Estimates, from a fitted model

# ML-estimated electron effective mass [m₀]; ML-estimated hardness [GPa]; ML-estimated thermal conductivity k [W/(m K)]; ML-estimated bulk modulus B [gigapascals]; ML-estimated Debye temperature [K]
Cd$_{1.45}$In$_{1.012}$Fe$_{0.088}$Zr$_{0.45}$O$_4$ is 0.263 6.9 3.79 161 380
SbO is 0.451 3.0 3.54 37.7 250
TmSeBr (P3m1, no. 156) is 0.68 1.6 2.71 27.1 170
BiSbS$_4$ is 0.440 1.3 1.09 33.3 200
Ta$_3$Zr$_2$Gd$_3$Ca$_8$O$_{24}$ is 1.51 7.4 1.81 146 480
BiSeCl is 0.382 0.79 0.98 30.0 150
Zn$_{0.19}$Mg$_{0.81}$Se is 0.218 1.6 4.01 54 260
Sr$_3$N$_2$ is 0.258 3.4 2.41 61 290
SnCa$_6$Ba$_4$As$_8$ is 0.56 2.9 1.00 41.3 250
AgB$_5$S$_8$ is 1.55 4.1 3.63 28.8 280
BiSF is 0.406 1.4 1.26 47.4 200
GaAl$_2$TeAs$_5$ is 0.395 4.6 3.27 55 290
Pb$_{0.89}$Sn$_{0.11}$Se is 0.0475 0.53 1.26 52 170
Pb$_{0.95}$Eu$_{0.05}$Te is 0.065 0.41 1.66 40.9 170
La$_2$PCl$_3$ is 1.09 2.2 1.23 47.8 250
InP0.2Sb0.8 is 0.0215 2.9 4.20 52 210